Machine-learning estimates, not calculations

Crystal  Functional  Remark  Interfacial work of separation [J m⁻²]
HfO2(100) [P4_2/nmc] with a ScPt3(100) [Pm-3m] overlayer  ML-r2SCAN+rVV10  this method failed a lab check: work of separation  1.8
Ni2Si(210) with a Re(0001) overlayer  ML-r2SCAN+rVV10  this method has passed no lab check, and failed one on pairs that react  4.3
R-3 MnTiO3(0001) on Fd-3m C(111)  ML-r2SCAN+rVV10  -  1.4
Pm-3m MgAu(100) on P21/m Ir4Si5(10-1)  ML-r2SCAN+rVV10  -  2.5